Predictions of a model fitted to DFT for materials that may not exist

Y7MnI12 [R-3] by ML-r2SCAN and r2SCAN+rVV10 -> static relative permittivity 10.5